cubic Si(100) covered by cubic Na$_{3}$OCl(100)
functional: ML-r2SCAN+rVV10 with HSE06 band edges
valence offset (film less substrate): -2.62 eV

monoclinic Ga$_{2}$O$_{3}$(100) covered by cubic RbF(100)
functional: ML-r2SCAN+rVV10 with HSE06 band edges
valence offset (film less substrate): -1.48 eV

cubic Li$_{2}$AgSb(100) covered by rhombohedral Sb$_{2}$TeSe$_{2}$(0001)
functional: ML-r2SCAN+rVV10 with HSE06 band edges
valence offset (film less substrate): -1.37 eV

Cmc21 K2S3(110) on Fm-3m MgO(100)
functional: ML-r2SCAN+rVV10 with HSE06 band edges
valence offset (film less substrate): 1.64 eV